# Output of a DFT surrogate for materials that may not exist

Calculations on Ru as a dilute alloying solute in hexagonal Ti (P63/mmc) with ML-DFT (r2SCAN) yield an enthalpy of solution from the pure element of -0.2 eV.
With ML-DFT (r2SCAN), we obtain for Hf as a dilute alloying solute in fcc Na an enthalpy of solution from the pure element of 1.8 eV.